Estimates, from a fitted model

For each compound: ML-estimated band gap [eV]; ML-estimated bulk modulus [GPa]
La<sub>0.29</sub>Y<sub>0.71</sub>H<sub>3</sub> | 2.32, 75
AgAl<sub>0.6</sub>Ga<sub>0.4</sub>O<sub>2</sub> | 2.82, 170
Sm<sub>3</sub>MgAlS<sub>7</sub> [P6<sub>3</sub>, hexagonal] | 2.84, 67
Sn2SbS1.93Se0.07I3 | 1.60, 20
Sn<sub>0.3</sub>Sr<sub>0.7</sub>O | 2.91, 65
CsPb<sub>0.45</sub>Sn<sub>0.55</sub>I<sub>3</sub> [Pnma, orthorhombic] | 1.33, 14
MgScInCoS5 | 1.65, 75
IrO1.8Te0.2 | 1.47, 240
KGaGeS4 | 3.32, 22
Cs<sub>2</sub>SnI<sub>5.74</sub>Cl<sub>0.26</sub> | 1.30, 10
NaSeNO2 | 4.19, 27
As<sub>2</sub>Pd<sub>0.08</sub>Rh<sub>0.92</sub> | 0.92, 160
Bi1.36In0.64Se3 [R-3m] | 0.63, 44
Ag<sub>2</sub>Ga<sub>2</sub>GeS<sub>6</sub> | 2.73, 45
Rb<sub>4</sub>Cd<sub>3</sub>Ni<sub>3</sub>S<sub>12</sub> | 1.37, 25
Cu<sub>8</sub>SiTe<sub>6</sub> | 0.95, 59
Sn<sub>0.7</sub>Ge<sub>0.3</sub>Se | 0.92, 36
K7NbP4 | 1.58, 20
La<sub>2</sub>Si<sub>0.6</sub>Ge<sub>0.4</sub>O<sub>5</sub> | 5.65, 120
Sr(InSe<sub>2</sub>)<sub>2</sub> | 2.38, 33
VTa<sub>0.94</sub>Nb<sub>0.06</sub>O<sub>4</sub> | 1.64, 200
Mo<sub>0.27</sub>W<sub>0.73</sub>S<sub>2</sub> | 2.06, 56
K<sub>2</sub>Ga<sub>3</sub>CuTe<sub>6</sub> | 1.06, 24
cerium cobalt oxide CeCo4O4 | 0.58, 160